Q: What does ML-r²SCAN+rVV10 give for non-crystalline B2O3-doped SiO2 (3.6 mol% B2O3) (remark: a learned potential made the glass)?
A: The density is 2.17 g/cm³.

Task: estimate the ML-r2SCAN meta-GGA result for amorphous W52Ir48 (remark: a learned potential made the glass).
Answer: formation energy 0.06 eV/atom

Task: estimate the ML-r²SCAN+rVV10 result for the (10-10) surface of BeMoN2 (space group P63/mmc).
Answer: ionization energy 3.79 eV

Task: estimate the ML-r2SCAN meta-GGA result for Al2O2 (space group Pnma) (remark: without LO-TO splitting).
Answer: highest zone-center phonon 783 cm⁻¹

Task: estimate the ML-r²SCAN0 result for CsKGa2O4 (space group Pbca, No. 61).
Answer: static dielectric constant 9.3

Task: estimate the ML-RPBE result for GdOsCu (001) (space group Imma, No. 74).
Answer: adsorption energy of H by RPBE -0.69 eV

Task: estimate the ML-r2SCAN meta-GGA result for La5InS4 (space group I4/m, No. 87).
Answer: plasma energy in r2SCAN 2.98 eV

Q: What does ML-r2SCAN meta-GGA give for crystalline Si3W deposited on a-Al2O3 (remark: a learned potential made the glass)?
A: The unrelaxed work of separation is 1.49 J/m².